To the reader: each result here is what a machine-learned model estimates the named functional would give, not a calculation or measurement. Some random noise has been added.

For a system consisting of interstitial Mn at the interface of Si(111) with an overlayer of LaNi3 (remark: an idealized interface), the surrogate DFT (r2SCAN) segregation energy per atom (most stable interface position minus a position inside the semiconductor) is about -2.1 eV.
Question: For one In atom in place of a host Si atom at the interface of BaGe6 (relaxed from COD 4341768) on Si(110) (remark: an idealized interface), what is the segregation energy (energy change on moving the dopant from inside the semiconductor to its most stable interface site) in surrogate DFT (r2SCAN)? Answer: -1.9 eV.
With the surrogate hybrid DFT (HSE06) functional, the E_bind for neutral defects (positive = bound) for a tellurium substitutional on oxygen neighboring a scandium interstitial defect in fluorite CeO₂ works out to -0.3 eV.
The short answer is that the surrogate DFT (r2SCAN) relaxed separation work (lower of the values for leaving the impurity on the film or on the substrate) for the Sn(100)/FeB-type TiSi(210) interface with 9.6e14 atoms/cm² of O (remark: not checked against measurements) is 0.2 J/m^2.
What does surrogate r2SCAN+rVV10 give for the impurity-modified work of separation of Cu(111)/Ga2O3(010) (β-gallia type) with S at 13.8 atoms per nm² between film and substrate (remark: this method failed a lab check: a work of adhesion's change between two substrates)? about 0.7 J/m^2.
Evaluating the work of separation (relaxed, with the impurity staying on whichever surface gives the lower energy) for the NiAl(110)/CuAl2-type Ni2B(112) interface after the addition of 3.5e14 B atoms per square centimetre (remark: this method has passed no lab check, and failed one on pairs that react) with surrogate r2SCAN+rVV10 gives about 3.51 J/m^2.
Within the surrogate DFT (r2SCAN) approximation, the interface segregation energy for the ErSb (rock salt)/SiGe(110) heterointerface hosting a substitutional S atom (remark: an idealized interface) takes the value -3.6 eV.
This section concerns P on the Si sublattice at the buried interface of a-Al2Ti2O7-covered Si(001) (remark: an idealized interface; a learned potential made the glass), whose segregation energy in surrogate DFT (r2SCAN) is -0.8 eV.
In the case of a layer of Bi(0001) on a substrate of Al-terminated 211 MAX-type V2AlC(0001) with C at a coverage of 2.00 ML sandwiched between them (remark: this method has passed no lab check, and failed one on pairs that react), the relaxed work of separation from surrogate r2SCAN+rVV10 is 0.58 J/m^2.
Modelling Ga-terminated 211 MAX-type Ti2GaC(0001) covered first with C at a dose of 8.8e14 cm^-2 and then with Ru(0001) (remark: not checked against measurements) with surrogate DFT (r2SCAN), one finds that the work of adhesion (energy per area to part the interface into relaxed surfaces, leaving the impurity where the energy is lower) is 2.7 J/m^2.
For an interface between V3Ir and Ge(001) containing a single Al interstitial (remark: an idealized interface), the segregation energy (best interface site versus semiconductor bulk, negative values favour pile-up) at the surrogate DFT (r2SCAN) level of theory is about -2.8 eV.
